Surrogate-model predictions (not first-principles results)

| formula | symmetry | case | method | remark | result |
|---|---|---|---|---|---|
| CdAl2S4 | Imma | - | ML-r2SCAN+rVV10 | without LO-TO splitting | highest zone-center phonon 503 cm⁻¹ |
| Ni3Si on amorphous HfO2 | - | - | ML-r²SCAN | a learned potential made the glass; this method failed a lab check | effective work function 4.21 eV |
| OZr$_{3}$ | R$\bar{3}$c | O$_\text{i}$ diffusion, path: the easiest | ML-r2SCAN on a learned potential's paths | - | migration barrier 1.85 eV |
| a-SiO$_{1.13}$N$_{0.58}$ | - | - | ML-r2SCAN+rVV10 | a learned potential made the glass | density 2.56 g/cm³ |
| Ba$_{4}$CrO$_{12}$Sn$_{3}$ | Im$\bar{3}$m | - | ML-r2SCAN+U | - | formation energy -2.55 eV per atom |
| Ga$_{2}$P$_{4}$Sr$_{3}$ | C2/c | interstitial phosphorus | ML-r2SCAN with HSE06 band edges | further charges may be stable | transition level above valence band (+1/0) 0.47 eV |
| P2/c InNbO4(010) on Fd-3m La2Zr2O7(110) | - | - | ML-r2SCAN+rVV10 with HSE06 band edges | - | valence offset (film less substrate) -0.31 eV |
| tetragonal HfSiO$_{4}$(100)/cubic CaS(100) stack | - | - | ML-r2SCAN+rVV10 | this method failed a lab check | work of separation 0.73 J/m² |
| a-Te$_{58}$Sc$_{22}$As$_{20}$ | - | - | ML-r2SCAN with HSE06's shift | a learned potential made the glass; this method failed a lab check | estimated Tauc gap 1.03 eV |
| ZrMnGe2 | P4/nmm | (201) surface | ML-r²SCAN | - | work function 4.20 eV |
| NbC(100)/PtSe$_{2}$ monolayer contact | - | - | ML-r2SCAN+rVV10 with HSE06 band edges | this method failed a lab check | electron barrier 0.55 eV |
| Ge$_{2}$O$_{7}$Pb$_{2}$Rb$_{2}$ | P$\bar{3}$m1 | - | ML-r²SCAN | - | electron effective mass 0.61 electron masses |
| Ir(111)/Ta$_{2}$C(01$\bar{1}$2) (anti-CdI2 type) | - | - | ML-r2SCAN+rVV10 | this method failed a lab check | work of separation 4.75 J/m² |
| KO$_{5}$VZr | C2/c | - | ML-r²SCAN | - | hole mass 2.89 m_e |
| Ca$_{3}$GeO$_{8}$ | R$\bar{3}$m | - | ML-r²SCAN | - | bulk modulus 123 GPa |
| FeSc$_{16}$Si$_{7}$ | I422 | - | ML-r²SCAN | - | shear modulus 56 GPa |
| Ga$_{2}$MgS$_{4}$ | Fddd | - | ML-HSE06 | - | estimated band gap 3.75 eV |
| Al$_{3}$C$_{3}$La | P6$_{3}$mc | (10$\bar{1}$0) facet | ML-r²SCAN | - | surface energy 1.34 J/m² |
| Ca$_{2}$P$_{2}$Se$_{6}$ | P2$_{1}$/c | (011) facet, from the bulk band edges | ML-HSE06 | - | ionization energy 6.13 eV |
| Al$_{2}$MnNiO$_{6}$ | R3 | (10$\bar{1}$1) facet, from the bulk band edges | ML-r2SCAN+U | - | ionization energy 7.08 eV |
| Ga$_{66}$Ge$_{21}$Si$_{13}$ metallic glass | - | - | an ML model of a learned potential | - | density 4.64 g/cm³ |
| InScO3 | P63/mmc | - | ML-B3LYP | without LO-TO splitting | highest zone-center phonon 686 cm⁻¹ |
| film of hexagonal SrAg$_{5}$(10$\bar{1}$0) on rhombohedral SbI$_{3}$(0001) | - | - | ML-r2SCAN+rVV10 with HSE06 band edges | this method failed a lab check | electron barrier 0.28 eV |
| CaMg$_{3}$Sr$_{4}$ | Pmmm | - | ML-r²SCAN | - | bulk modulus 18.1 GPa |
| InSiTe$_{3}$ | P$\bar{3}$1m | (2$\bar{1}$$\bar{1}$1) facet, from the bulk band edges | ML-r2SCAN+rVV10 | - | ionization energy 5.42 eV |
| MgS | P63mc | (21-30) surface, from the bulk band edges | ML-r2SCAN+rVV10 | - | ionization energy 6.82 eV |
| Ge$_{2}$P$_{3}$ | I4/mmm | (001) facet | ML-r2SCAN+D4 | - | work function 4.90 eV |
| CuPd(110) on LiF(110) (rock salt structure) | - | - | ML-r2SCAN+rVV10 with HSE06 band edges | - | electron barrier 6.25 eV |
| CaMg$_{2}$ in contact with Si(100) | - | - | ML-r²SCAN | - | interface energy 0.13 J/m² |
| Ca$_{6}$CdMg$_{2}$ | P$\bar{6}$2m | (10$\bar{1}$0) facet | ML-r²SCAN | - | work function 2.94 eV |
| BaGa$_{2}$GeTe$_{5}$ | P2$_{1}$ | - | ML-r2SCANh | - | static dielectric constant 14.4 |
| Hf$_{2}$La$_{2}$O$_{7}$ | Fd$\bar{3}$m | (110) facet | ML-RPBE | - | adsorption energy of CO by RPBE -1.07 eV |